Rough figures, taken from calculations and perturbed at random

When the (Sn<sub>Hf</sub>–Sn<sub>Hf</sub>) defect complex in baddeleyite-type hafnia is calculated with approximate HSE06, the binding energy (positive if they attract) (Sn_Hf(0) + Sn_Hf(0) → Sn_Hf–Sn_Hf(0)) is 0 eV.

We ran approximate HSE06 on the (Ga<sub>Hf</sub>–Y<sub>Hf</sub>) defect complex in ordered Hf<sub>0.5</sub>Zr<sub>0.5</sub>O<sub>2</sub> (Pc) (chemically ordered alloy) (remark: the host may rearrange around Ga_Hf–Y_Hf(0)) and found that its binding energy (positive if they attract) (Ga_Hf(0) + Y_Hf(0) → Ga_Hf–Y_Hf(0)) is 0.65 eV.

We ran approximate HSE06 on the point defect Fe<sub>Al</sub> in α-aluminum oxide (R-3c) and found that its transition level above valence band (+1/0) is 1.04 eV.

When Ge on Si's site next to Pt on Si's site in diamond cubic Si (Fd-3m) is calculated with approximate HSE06, the binding energy (positive if they attract) (Ge_Si(0) + Pt_Si(+1) → Ge_Si–Pt_Si(+1)) is -0.07 eV.

When the (P<sub>Si</sub>–V<sub>Si</sub>) defect complex in quartz (silicon dioxide) (P3<sub>2</sub>21) is calculated with approximate HSE06 (remark: P_Si–v_Si(-1) has rearranged away from the named sites; the host may rearrange around P_Si–v_Si(-1); the host may rearrange around v_Si(-2)), the binding energy (positive if they attract) (P_Si(+1) + v_Si(-2) → P_Si–v_Si(-1)) is 3.52 eV.

When the (Mg<sub>Al</sub>–Sc<sub>Al</sub>) defect complex in aluminum nitride is calculated with approximate HSE06, the transition level above valence band (0/-1) is 0.51 eV.

We ran approximate HSE06 on the (N<sub>B</sub>–V<sub>B</sub>) defect complex in h-boron nitride (P6<sub>3</sub>/mmc) (remark: v_B can rearrange into a lower defect) and found that its binding energy (positive if they attract) (N_B(+1) + v_B(-1) → N_B–v_B(0)) is 2.55 eV.

We ran approximate HSE06 on the (B<sub>C</sub>–O<sub>C</sub>) defect complex in β-silicon carbide and found that its binding energy (positive if they attract) (B_C(-1) + O_C(+2) → B_C–O_C(+1)) is 0.71 eV.